Approximate values from a learned model for materials that may not exist.

ML-hybrid DFT (HSE06) gives Sr2ZnReO6 in I4/m a predicted band gap of 1.14 eV.

ML-GW (G₀W₀@r2SCAN) predicts that AgAuGa<sub>2</sub>S<sub>4</sub> in R-3 has a predicted band gap of 2.09 eV.

ML-hybrid DFT (HSE06) predicts that Ca3Fe2O6 in R-3c has a predicted band gap of 3.62 eV.

ML-hybrid DFT (HSE06) gives CdZnSiTe<sub>4</sub> in I-4 a predicted band gap of 2.10 eV.

ML-hybrid DFT (HSE06) gives Pr<sub>2</sub>CoPtO<sub>6</sub> in P2<sub>1</sub>/c (remark: 4f levels left out) a predicted band gap of 3.24 eV.

ML-HSEsol predicts that Y<sub>3</sub>Zr(PO<sub>4</sub>)<sub>4</sub> in P1 has a predicted band gap of 2.37 eV.

ML-G0W0 with spin-orbit coupling gives In<sub>2</sub>TeS<sub>2</sub> in I4<sub>1</sub>md a predicted band gap of 2.91 eV.

ML-hybrid DFT (HSE06) gives La<sub>2</sub>SiH<sub>2</sub> in P-3m1 a predicted band gap of 0.00 eV.